Machine-learning estimates for known or invented materials (not first-principles results).

With ML-r2SCAN, we obtain for Li24Mn3AlCo4 (R-3m) a ρλ along the worst axis of 41.1 ×10⁻¹⁶ Ω m².
Calculations on a platinum(100)/scandium oxide (110) stack with ML-r2SCAN+rVV10 with HSE06 band edges (remark: this method failed a lab check) yield a p-type SBH of 2.99 eV.